an ML model of the study of adsorption in HSE06+D4 (starting from r2SCAN+rVV10's structures) gives a (10-1)-oriented surface of InAg3PoSb4Se7 [C2/m, #12] a ΔE_O* (HSE06+D4) of 1.4 eV. ML-r2SCAN+U+rVV10 predicts that a (100)-oriented surface of MnGe2O4·2H2O [C2/c, #15] (from the bulk band edges) has a valence band maximum below the vacuum level of 5.1 eV. ML-r2SCAN gives an amorphous SiO2/HfO2 stack with an oxide layer whose cations are 50% boron and 50% lutetium (remark: a learned potential made the glass; this method failed a lab check; the HfO2 is largely crystalline) a change in threshold voltage of -0.19 V. ML-r2SCAN with HSE06's shift gives amorphous Ge3Te71Se26 (remark: a learned potential made the glass; this method failed a lab check) a predicted Tauc band gap of 0.6 eV. ML-r2SCAN+rVV10 with HSE06 band edges gives P63/mmc BaAgSb (0001)/P63/mmc GaS (0001) a VBO (BaAgSb relative to GaS) of 2.4 eV. ML-r2SCAN+rVV10 with HSE06 band edges gives LiYF4 (101) (scheelite structure) with a Pb (111) overlayer a Schottky barrier Φn of 3.8 eV. ML-HSE06 predicts that the Cu interstitial (Cu_i) in Br2(Se2O5)(SeO3)2 [C2/c, #15] (remark: further charges may be stable) has a (+1/0) defect level above the top of the valence band of 2.5 eV. ML-r2SCAN+U gives LiLaInF6 [P21/c, #14] a CBM effective mass of 5 m_0. ML-r2SCAN predicts that Ge and Cd on each other's sites in cadmium metagermanate [R-3, #148] (charge: 0) has a formation energy of a pair of neighbouring anti-site defects of 2.5 eV. ML-r2SCAN gives a neutral Ni vacancy defect (VNi) in Mg2Ag2NiO2Se2 [I4/mmm, #139] (in the nickel-rich limit) a defect formation enthalpy ΔHf of 1.3 eV. ML-r2SCAN gives RbAu2F7 [C2/c, #15] a formation energy of -1.6 eV per atom. ML-HSE06 gives NH4SbO2 [P21/c, #14] a high-frequency dielectric constant ε∞ of 3.4.